Q: What does ML-r²SCAN give for B16Co68Si8Y8 metallic glass (remark: a learned potential made the glass)?
A: The formation energy per atom is -0.09 eV/atom.